# ML estimates for known or invented materials

ML-r²SCAN gives amorphous Ga8Si17Te18Se57 (at.%) (remark: a learned potential made the glass) an εs of 10.2.